We used a machine-learned model to estimate what the named method would give for every value below; these are not calculations or measurements. Some random noise has been added.

We report the ML-predicted r2SCAN+rVV10 film-substrate work of separation (including relaxation, with the impurity remaining on the surface where it is more stable) for the Ni(111)/BaF<sub>2</sub>(111) (fluorite structure) interface after the addition of 1.2e15 atoms/cm² of carbon (remark: this method failed a lab check: a work of adhesion's change between two substrates) as 0.5 J/m2.
As for the interface between Cr(110) and ZrO<sub>2</sub>(111) (baddeleyite structure) containing an amount of hydrogen equivalent to 0.38 ML (remark: this method failed a lab check: a work of adhesion's change between two substrates), the impurity-modified work of separation with ML-predicted r2SCAN+rVV10 comes out at 1.4 J/m2.
Note that the ML-predicted DFT-r2SCAN work of separation for Sn(100) on AlF<sub>3</sub>(01-12) (rhombohedral trifluoride structure) with a sheet density of 8.3e14 chromium atoms per cm² trapped beneath the film (remark: not checked against measurements) is 0.4 J/m2.
Result for the Cu(111)/LaScO<sub>3</sub>(100) (orthorhombic perovskite structure) interface with silicon at a dose of 1.0e15 cm^-2 (remark: not checked against measurements), ML-predicted DFT-r2SCAN level, work of separation after relaxation: 1.3 J/m2.
ML-predicted r2SCAN+rVV10 puts the work of separation (relaxed separated slabs minus the joined interface, per unit area, with the impurity on its preferred side) for the Sn(100)/B-ended ScB<sub>2</sub>(11-21) (aluminium diboride structure) interface after the addition of 2.9 atoms of oxygen per square nanometre (remark: this method has passed no lab check, and failed one on pairs that react) at 1.6 J/m2.
